ML estimates for materials that may not exist (not first-principles results)

C2/c Nb₂O₅(100)/R3̄m RbErO₂(101̄4) stack
functional: ML-r2SCAN+rVV10 with HSE06 band edges
remark: 4f levels left out
valence offset (film less substrate): -1.06 eV

(101̄)-oriented PuMnH₄Se₁₃ surface (P1̄, triclinic), from the bulk band edges
functional: ML-hybrid DFT (HSE06)
ionization energy: 5.53 eV

Al₂SbTeSeNCl₈ (I4̄, tetragonal)
functional: ML-DFT (r2SCAN)
electronic permittivity by r2SCAN: 3.52

TaMo₂Co₂RhB₃ (P2₁/c, monoclinic)
functional: ML-DFT (r2SCAN)
bulk modulus: 312 GPa